Estimates for ideal, clean interfaces

{"compound": "Fm-3m TbAs(100) on I4/mcm W2B(211)", "method": "surrogate r²SCAN+rVV10", "ideal work of separation (W_sep) [J m⁻²]": 2.56}
{"compound": "tetragonal TiAl3(101) on cubic LaSn3(100)", "method": "surrogate r²SCAN+rVV10", "ideal work of separation (W_sep) [J m⁻²]": 2.43}
{"compound": "TiN(001)–wurtzite-structured BeO(10−10) interface", "method": "surrogate r²SCAN+rVV10", "remark": "this method failed a lab check: a work of adhesion's change between two substrates", "separation work [J m⁻²]": 0.74}
{"compound": "R-3c Ni3C(01-12) on P63/mmc Tb(10-11)", "method": "surrogate r²SCAN+rVV10", "ideal work of separation (W_sep) [J m⁻²]": 4}
{"compound": "Fm-3m RbI(100) on P2/c ScTaO4(110)", "method": "surrogate r²SCAN+rVV10", "ideal work of separation (W_sep) [J m⁻²]": 0.34}
{"compound": "orthorhombic Nb3B4(101) on hcp Os(0001)", "method": "surrogate r²SCAN+rVV10", "ideal work of separation (W_sep) [J m⁻²]": 5.14}
{"compound": "Cu3Au(111)–C40-structured TaSi2(0001) interface", "method": "surrogate r²SCAN+rVV10", "remark": "this method has passed no lab check, and failed one on pairs that react", "separation work [J m⁻²]": 3.4}
{"compound": "fcc Ag(111) on cubic HfW2(111)", "method": "surrogate r²SCAN+rVV10", "ideal work of separation (W_sep) [J m⁻²]": 3.16}
{"compound": "tetragonal SrGa4(103) on hexagonal BaAg5(10-10)", "method": "surrogate r²SCAN+rVV10", "ideal work of separation (W_sep) [J m⁻²]": 1.46}
{"compound": "trigonal Sb2Te(0001) on orthorhombic Ir2Si(010)", "method": "surrogate r²SCAN+rVV10", "ideal work of separation (W_sep) [J m⁻²]": 1.61}
{"compound": "orthorhombic YSi(111) on tetragonal Nb3B2(100)", "method": "surrogate r²SCAN+rVV10", "ideal work of separation (W_sep) [J m⁻²]": 2.89}
{"compound": "I4/m Ti5Se4(100) on Imm2 Cu2SnTe3(010)", "method": "surrogate r²SCAN+rVV10", "ideal work of separation (W_sep) [J m⁻²]": 0.91}
{"compound": "CuZn(110) on CeO2(110) (fluorite structure)", "method": "surrogate r²SCAN+rVV10", "remark": "this method failed a lab check: a work of adhesion's change between two substrates", "separation work [J m⁻²]": 1.43}
{"compound": "tetragonal Sn(101) on orthorhombic MgTe2O5(110)", "method": "surrogate r²SCAN+rVV10", "remark": "this method failed a lab check: work of separation", "ideal work of separation (W_sep) [J m⁻²]": 0.49}
{"compound": "hexagonal Ti(10-11) on orthorhombic MoP2(010)", "method": "surrogate r²SCAN+rVV10", "ideal work of separation (W_sep) [J m⁻²]": 4.69}
{"compound": "tetragonal MnIr(110) on tetragonal FeNi(001)", "method": "surrogate r²SCAN+rVV10", "ideal work of separation (W_sep) [J m⁻²]": 4.66}